Machine-learning estimates, not calculations

Compound	Method	Remark	Work of separation [J/m²]
cubic CoSi₂(110)/cubic MgPd(110) stack	ML-estimated r2SCAN+rVV10	-	2.8
bcc Li(111)/cubic SrO(100) stack	ML-estimated r2SCAN+rVV10	this method failed a lab check: work of separation	0.93
cubic LaMg(110)/tetragonal Fe₂B(101) stack	ML-estimated r2SCAN+rVV10	-	2.78
fcc Au(100)/orthorhombic Hf₃AlN(010) stack	ML-estimated r2SCAN+rVV10	-	4.3
tetragonal Nb₃Si(110)/cubic YbHg(110) stack	ML-estimated r2SCAN+rVV10	-	2.6
hexagonal Pt₂Ge(101̄1)/tetragonal Hf₂Si(001) stack	ML-estimated r2SCAN+rVV10	-	4.98
monoclinic Pd₅B₂(100)/body-centered tetragonal In(101) stack	ML-estimated r2SCAN+rVV10	-	2.57
tetragonal AlInAs₂(001) [zincblende (100)]/spinel ZnCr₂O₄(100) stack	ML-estimated r2SCAN+rVV10	-	1.7
CuPd(110) on a Si-terminated W5Si3-structured W₅Si₃(110) substrate	ML-estimated r2SCAN+rVV10	this method has passed no lab check, and failed one on pairs that react	3.57
rock-salt HgPo(110)/cubic InAs(100) stack	ML-estimated r2SCAN+rVV10	this method failed a lab check: work of separation	1.39
Ru(0001) on a N-terminated TaN(101̄2) (tungsten carbide type) substrate	ML-estimated r2SCAN+rVV10	this method has passed no lab check, and failed one on pairs that react	2.84
monoclinic ZrTe₃(001)/cubic Rb₂Se(110) stack	ML-estimated r2SCAN+rVV10	this method failed a lab check: work of separation	0.38
Ba(110) on a ζ-Fe2N-structured Mo₂C(110) substrate	ML-estimated r2SCAN+rVV10	this method has passed no lab check, and failed one on pairs that react	2.1
tetragonal Ta₂Si(211)/bcc Cr(110) stack	ML-estimated r2SCAN+rVV10	-	4.33
Fm-3m YP(100) on P63/mmc Co(10-10)	ML-estimated r2SCAN+rVV10	-	2.61
La(001) on an Al₂O₃(0001) (corundum type) substrate	ML-estimated r2SCAN+rVV10	this method failed a lab check: a work of adhesion's change between two substrates	1.79